Surrogate-model predictions

At the ML-r2SCAN+rVV10 level, a film of tetragonal Zr₅Te₄ (100) on tetragonal ZnSiAs₂ (110) (remark: this method failed a lab check: work of separation) shows an ideal work of separation of 0.93 J/m^2. At the ML-r2SCAN+rVV10 level, a film of tetragonal Sr₂Nb₅O₉ (001) on monoclinic MoO₂ (010) shows an ideal work of separation of 2.06 J/m^2.